# ML estimates for known or invented materials

| formula | space group | case | method | remark | result |
|---|---|---|---|---|---|
| GdLi3P2 | P-3m1 | - | ML-DFT (r2SCAN) | - | VB1–VB2 splitting in the spin channel of the VBM 0.10 eV |
| Zn3PN | Pnma | - | ML-r2SCAN+SOC | - | conduction-electron spin splitting 0 meV |
| BaMg2Sc2Ni6C2S | P4/mmm | - | ML-DFT (r2SCAN) | - | DOS at EF with SOC 0.56 per eV per atom |
| MoW2Si | P4/mmm | - | ML-DFT (r2SCAN) | - | αs (opaque sample) 39 % |
| SnS2 | P63mc | Ga dopant on a Sn site (Ga_Sn), in the growth limit that most favours this defect | ML-r2SCAN+rVV10 with HSE06 band edges | further charges may be stable | defect formation energy at the valence band maximum (q = 0) 1.4 eV |
| FeIn6Se2 | P-62m | - | ML-DFT (r2SCAN) | - | lightness in the CIE L*a*b* color space 82 |
| YSbAu4Ni2 | R-3m | - | ML-DFT (r2SCAN) | - | R at λ = 550 nm 58 % |
| Ag3Cu2Fe4 | Cmc21 | - | ML-DFT (r2SCAN) | - | reflectance at the dip 53 % |
| CoSO2 | P1 | - | ML-r2SCAN+U shifted to the HSE06 gap | - | Δn (long-wavelength limit) 0.22 |
| Zr4C2SbTe | P-6m2 | - | ML-DFT (r2SCAN) | - | theoretical density 7.3 g/cm³ |
| CsAg2P2 | I4/mmm | - | ML-DFT (r2SCAN) | - | Young's modulus of elasticity 58 GPa |
| Ga4NiFe | P4/mmm | - | ML-DFT (r2SCAN) | - | bulk resistivity times mean free path along the axis where the product is largest 23 ×10⁻¹⁶ Ω m² |
| PdNb4Te4 | C2/c | - | ML-DFT (r2SCAN) | - | atomisation energy per atom 4.8 eV atom⁻¹ |
| Sc6Co5Cu | Immm | - | ML-DFT (r2SCAN) | - | daylight transmittance of a 10 nm film 30 % |
| CdZnTb2 | Cmmm | - | ML-DFT (r2SCAN) | - | second-order elastic constant C13 44 GPa |
| Be3ReO3HAs2 | Pm | - | ML-r2SCAN+rVV10 | - | atomisation energy per atom 5.2 eV atom⁻¹ |
| ScB13C | Ima2 | - | ML-hybrid DFT (HSE06) | - | predicted Eg^SOC 2.1 eV |
| YbYS3 | Cmcm | - | ML-r2SCAN shifted to the HSE06 gap | - | coefficient of direct absorption for 589 nm light 12 per μm |
| Tl3Mn2TiMg9 | P4/mbm | - | ML-DFT (r2SCAN) | - | lowest unscreened intraband plasma energy over electric-field directions 2.8 eV |
| Ir3Y2CaC6 | Cc | - | ML-DFT (r2SCAN) | - | αs (opaque sample) 59 % |
| AlIr3Mg4 | P4/mmm | - | ML-DFT (r2SCAN) | - | imaginary part of the interband dielectric function at 1.25 eV 31 |
| TiAl3/BeTe (001) | - | - | ML-r2SCAN with HSE06 band edges | this method failed a lab check | p-type barrier height 0.7 eV |
| LiCo6P4 | P-6m2 | - | ML-DFT (r2SCAN) | - | sound velocity vT (shear mode) 3.9 km s⁻¹ |
| Hf7Ti5Sb10Pd7 | Pnma | - | ML-DFT (r2SCAN) | - | imaginary part of the interband dielectric function at 5 eV 10 |